Compound & Space group & System & Theory & Remark & (0/−) thermodynamic transition level below the conduction band edge [eV] \\
\hline
TeSO$_{4}$ & Cc & N replacing O (N$_{\mathrm{O}}$) & ML-HSE & further charges may be stable & 3.2 \\